ML estimates for materials that may not exist (not simulated directly)

| Compound | Method | Remark | Result |
|---|---|---|---|
| crystalline NbTi on amorphous HfSiO4 | ML-r2SCAN | a learned potential made the glass | work of separation with slabs frozen at the interface geometry 2.98 J m⁻² |
| CaHfO3/PbHfO3 heterostructure on a (001) YLuO3 substrate | an ML model of a dielectric-dependent hybrid with spin–orbit coupling | this method failed a lab check | electron barrier from the first layer into the second layer -2.27 eV |